Predictions of a model fitted to DFT:

Crystal, Symmetry, System, Method, Remark, Result
monoclinic TiC2O6, "P2_1/c, monoclinic", (100) facet, ML-DFT-r2SCAN, -, surface energy γ 0.5 J/m²
rhombohedral Hf4ScN5, "R-3m, rhombohedral", -, ML-DFT-r2SCAN, -, rigidity modulus 173 GPa
LuY/a-ZrO2 gate stack, -, -, ML-DFT-r2SCAN, a learned potential made the glass; this method failed a lab check, eWF 3.6 eV
orthorhombic ZnCdLi4B4Se4S6, "Pmc2_1, orthorhombic", -, ML-r2SCAN+rVV10, -, incompressibility 52 GPa
rhombohedral In2SnS4, "R-3m, rhombohedral", (0001) facet, ML-r2SCAN+rVV10, -, IP 5.6 eV
"BaTiO3/LaScO3 heterostructure, strained to CaHf0.75Ti0.25O3 (001)", -, -, an ML model of a dielectric-dependent hybrid + SOC, this method failed a lab check, Ec(LaScO3) - Ec(BaTiO3) 2.8 eV
Zn2SiSe3, C2/m, "Si vacancy, in the growth that favours it most", ML-r2SCAN+rVV10 with HSE06 band edges, further charges may be stable, midgap formation energy 1.8 eV
CaSnO2, Pmmn, -, ML-r2SCAN+rVV10, -, CBM effective mass 0.4 m_0